# Predictions of a model fitted to DFT for materials that may not exist (not first-principles results)

| Crystal | Space group | Case | Functional | Frequency below which heat is carried (50%) [cm-1] |
|---|---|---|---|---|
| CaAl2Ge2O8 | P-3 | at 300 K | ML-r2SCAN | 66.3 |
| B2Hf2O5S2 | I4/mmm, No. 139 | at 300 kelvin | ML-r²SCAN+rVV10 | 56.6 |
| SnAu2BaSe4 | P-42_1c, No. 114 | at 300 kelvin | ML-r²SCAN+rVV10 | 22.0 |
| C12H20N2O2S | P2_1, No. 4 | at 300 kelvin | ML-r2SCAN | 45.6 |
| MgBaO2 | R-3m, No. 166 | at 300 kelvin | ML-r2SCAN | 73.8 |
| Nb18Ti5NiO36 | P3, No. 143 | at 300 kelvin | ML-r²SCAN+U | 59.0 |
| Al3Na2Rb4Te6 | R-3, No. 148 | at 300 kelvin | ML-r²SCAN+rVV10 | 20.9 |
| BeLuFrF6 | P2_1/m, No. 11 | at 300 kelvin | ML-r2SCAN | 38.1 |
| TaTiF7 | Pnnm, No. 58 | at 300 kelvin | ML-r²SCAN+U | 51.4 |
| AgSbS | Pnma | at 300 K | ML-r2SCAN | 31.1 |
| HfSi3S8 | P2_1, No. 4 | at 300 kelvin | ML-r²SCAN+rVV10 | 38.7 |
| LaGeS3 | Pna2_1, No. 33 | at 300 kelvin | ML-r²SCAN+rVV10 | 35.2 |
| Pd3Zn2O8 | C2/m, No. 12 | at 300 kelvin | ML-r²SCAN+U | 60.8 |
| La3TeS9B | P6_3, No. 173 | at 300 kelvin | ML-r2SCAN | 31.8 |
| potassium electro-sodalite (Al3K4Si3O12) | - | at 300 kelvin | ML-r2SCAN | 51.0 |
| BeCa8Si6S21 | P-3m1, No. 164 | at 300 kelvin | ML-r2SCAN | 43.9 |
| RbAuP4O12 | P1, No. 1 | at 300 kelvin | ML-r2SCAN | 47.8 |
| P2Se7 | P2_1/c, No. 14 | at 300 kelvin | ML-r²SCAN+rVV10 | 23.9 |
| TcYbNaRb2Cl10 | P6_3/mmc, No. 194 | at 300 kelvin | ML-r²SCAN+rVV10 | 23.9 |
| Ba3Mg2Ge4O12 | Pnma | at 300 K | ML-r²SCAN+U | 38.2 |
| Na2PoS3 | C2/m | at 300 K | ML-r2SCAN | 39.0 |
| MgSr3O4 | Pmmn | at 300 K | ML-r2SCAN | 60.9 |
| AlSc7O12 | P-1, No. 2 | at 300 kelvin | ML-r2SCAN | 84.1 |
| CdMg2Ca3Te6 | C2, No. 5 | at 300 kelvin | ML-r²SCAN+rVV10 | 28.0 |